Output of a DFT surrogate (not first-principles results):

Q: What does ML-r2SCAN meta-GGA give for MgZn2CrN4 in Pmn21?
A: The mean longitudinal polar phonon is 74 meV.

Task: estimate the ML-r2SCAN meta-GGA result for triclinic Sr2TbTaTi3N8 in P1, triclinic.
Answer: mean longitudinal polar phonon 67 meV

Task: estimate the ML-r2SCAN+rVV10 and r2SCAN result for monoclinic KLaSiS4 in P21, monoclinic.
Answer: mean longitudinal polar phonon 27 meV

Q: What does ML-r2SCAN meta-GGA give for monoclinic HgV2O6 in C2/m, monoclinic?
A: The mean longitudinal polar phonon is 57 meV.

Task: estimate the ML-r2SCAN meta-GGA result for Sc6TeO12 in R-3.
Answer: mean longitudinal polar phonon 78 meV

Task: estimate the ML-r2SCAN+rVV10 and r2SCAN result for monoclinic Pd(NO3)2 in P21/c, monoclinic.
Answer: mean longitudinal polar phonon 73 meV

Q: What does ML-r2SCAN meta-GGA give for triclinic CaTi2O5 in P-1, triclinic?
A: The mean longitudinal polar phonon is 81 meV.

Task: estimate the ML-r2SCAN+rVV10 and r2SCAN result for monoclinic RbAsSe2 in Cc, monoclinic.
Answer: mean longitudinal polar phonon 16 meV

Q: What does ML-r2SCAN meta-GGA give for LaTlF6 in R-3?
A: The mean longitudinal polar phonon is 39 meV.

Task: estimate the ML-r2SCAN meta-GGA result for Hf3SnO8 in Cmmm.
Answer: mean longitudinal polar phonon 77 meV

Task: estimate the ML-r2SCAN meta-GGA result for orthorhombic Lu3SbO7 in C2221, orthorhombic.
Answer: mean longitudinal polar phonon 59 meV

Q: What does ML-r2SCAN meta-GGA give for rhombohedral BaZn(SO4)2 in R-3, rhombohedral?
A: The mean longitudinal polar phonon is 43 meV.

Task: estimate the ML-r2SCAN+rVV10 and r2SCAN result for rhombohedral BaAl3CdTe2S3 in R-3m, rhombohedral.
Answer: mean longitudinal polar phonon 25 meV

Q: What does ML-r2SCAN meta-GGA give for rhombohedral CaHf2PdO6 in R3, rhombohedral?
A: The mean longitudinal polar phonon is 67 meV.

Task: estimate the ML-r2SCAN+rVV10 and r2SCAN result for GaAlSb2 in I-42d.
Answer: mean longitudinal polar phonon 33 meV

Q: What does ML-r2SCAN meta-GGA give for MgTa2N4 in I-42d?
A: The mean longitudinal polar phonon is 74 meV.